Note: every value here is a machine-learned estimate of the named method's result; none was calculated or measured. Some random noise has been added.

Going by ML-predicted r²SCAN, the segregation energy (minimum dopant energy over interface sites minus its energy within the semiconductor) for one Pd atom in an interstitial position where lanthanum monosilicide meets germanium(110) (remark: an idealized interface) should be -2.6 eV.
The value we adopt for the ML-predicted HSE capture energy (drop in energy on adding one neutral interstitial to the neutral cluster) of a cluster of two Ge substituted next to a vacancy in diamond cubic Si with one vanadium atom in an interstitial position attached is 3.3 eV.
ML-predicted r²SCAN puts the segregation energy (final minus initial energy as the dopant leaves the semiconductor interior for the best interface site) for one H atom in an interstitial position at an interface site in the tungsten/silicon(111) stack (remark: an idealized interface) at -1.4 eV.
The ML-predicted r²SCAN result for the segregation energy (best interface site versus semiconductor bulk, negative values favour pile-up) of the ytterbium/silicon(111) interface with Sb occupying one Si site (remark: an idealized interface) is about -0.6 eV.
We consider the Br-C pair (Br_N–C_i) in beta-silicon nitride, for which the ML-predicted HSE binding energy Eb for neutral pair from neutral constituents (positive means attraction) is 5.8 eV.
When the vacancy-dopant cluster P4V in Ge with an extra Al atom between lattice sites attached is treated with ML-predicted HSE, the interstitial trapping energy (energy before capture minus energy after, neutral charge states throughout) is about 4.1 eV.
